Approximate values: calculated results with some random noise added.

[approximate HSE06] The migration energy (E$_m$) for three-dimensional transport for $\mathrm{V_{Si}}$-mediated $\mathrm{Se_{Si}}$ diffusion in silicon (Si) (charge state +1, unpaired electrons: 1) (remark: The lowest form's or the saddle's largest moves, in the smaller cell and then in HSE06, add up to over 0.8 Å, so HSE06's value is less sure) is 2.03 eV.
This section concerns $\mathrm{Sr_{Hf}}$ in hafnium oxide (HfO$_2$) (Pca2$_1$), whose metastable (−2/−1) CTL above the VBM in approximate HSE06 is about 1.09 eV.
For AlAs0.4375Sb0.5625/In0.5625Al0.4375As on InP(001), approximate HSE06+SOC gives the valence band offset of AlAs$_{0.4375}$Sb$_{0.5625}$ with respect to In$_{0.5625}$Al$_{0.4375}$As as 0.22 eV.
As for Fm-3m ScAs(100) on F-43m ZnSe(110) (remark: this method failed a lab check: a barrier's change between two metals on one substrate), the hole injection barrier with approximate r2SCAN+rVV10 with HSE06 band edges comes out at 1.24 eV.
For Al migration by the vacancy mechanism in La2O3 (P-3m1, hexagonal, on La's site, paired with a vacancy of La, charge -3) (remark: The lowest form's or the saddle's largest moves, in the smaller cell and then in HSE06, add up to over 0.8 Å, so HSE06's value is less sure), we find the approximate r2SCAN migration barrier within the (0 0 1) plane to be 1.34 eV.
Here the pair binding energy ($\mathrm{B_{C}}^{-1}$ + $\mathrm{S_{C}}^{0}$ -> ($\mathrm{B_{C}}$-$\mathrm{S_{C}}$)$^{-1}$, positive means attraction) for $\mathrm{S_{C}}$-$\mathrm{B_{C}}$ in 4H-silicon carbide (P6$_3$mc) is given by approximate r2SCAN as 0.57 eV.
Question: For $\mathrm{La_{Zr}}$-$\mathrm{La_{Zr}}$ in monoclinic zirconia (P2$_1$/c) (remark: the host may rearrange around La_Zr–La_Zr(0)), what is the (−2/0) CTL above the VBM in approximate HSE06? Answer: 1.7 eV.
For $\mathrm{V_{O}}$-$\mathrm{Sr_{Zr}}$ in baddeleyite (zirconia), the minimum computed energy of the pair at 3.96 Å relative to the pair at its shortest separation (total charge 0) at the approximate r2SCAN level of theory is about 0.97 eV.
For a system consisting of the Ru (11-22) GB + S interstitial (site #2), the approximate r2SCAN (VASP, on a learned potential's structure, cutoff ev: 450, mesh ang: 32, semicore: True) segregation energy per point defect is about -0.17 eV.
Property: conduction band offset of InAs$_{0.1875}$P$_{0.75}$Sb$_{0.0625}$ with respect to In$_{0.625}$Al$_{0.375}$As$_{0.875}$Sb$_{0.125}$; system: the In$_{0.625}$Al$_{0.375}$As$_{0.875}$Sb$_{0.125}$/InAs$_{0.1875}$P$_{0.75}$Sb$_{0.0625}$ interface, strained to GaSb (001); approximate HSE06+SOC value: about -0.11 eV.
Checked the approximate HSE06 (Ansatz, on a learned potential's structure, coarse mesh) segregation energy per point defect for a Σ11(113) GB in copper with a monovacancy at the compressed site in a 2-fold simulation cell and got about -0.1 eV.
If you need the valence band offset of PbBi$_2$Te$_4$ with respect to WSe$_2$ for monolayer WSe$_2$ stacked on monolayer PbBi$_2$Te$_4$ (remark: this method failed a lab check: barrier for holes), approximate r2SCAN+rVV10 with HSE06 band edges gives about 0.25 eV.
What does approximate HSE06 give for the pair binding energy (E$_F$ at midgap, positive means attraction) of a complex of a vanadium atom occupying a Si lattice site and Si on the C site in 4H-silicon carbide? 0.84 eV.
Here the change in electron Schottky barrier height for In for Si in plane 2 (site 1, with 4 Si as neighbours) at a contact of amorphous Ti0.50Si0.50 on Si, sample 10 is given by approximate r2SCAN (VASP, relaxed, force limit: 0.01, spin orbit: False) as about 0.29 eV.
The approximate HSE06 functional places the energy of partitioning from GaN into AlN for interstitial H at the AlN/GaN(0001) interface (2.85×10¹⁴ per cm²) at -0.1 eV.
For $\mathrm{O_{i}}$-$\mathrm{Hf_{Y}}$ in cubic yttrium oxide (Ia-3), the metastable (0/+1) CTL below the CBM at the approximate HSE06 level of theory is 3.24 eV.
The approximate r2SCAN data give the minimum computed energy of the pair at 4.59 Å relative to the pair at its shortest separation (total charge -3) for $\mathrm{N_{O}}$-$\mathrm{Mg_{Hf}}$ in ferroelectric orthorhombic hafnium oxide as -0.5 eV.
When $\mathrm{Sb_{i}}$ diffusion in zircon-type hafnium silicate (I4$_1$/amd, charge state +3) is treated with approximate r2SCAN, the E$_m$ (3D, upper bound) is about 2.23 eV.
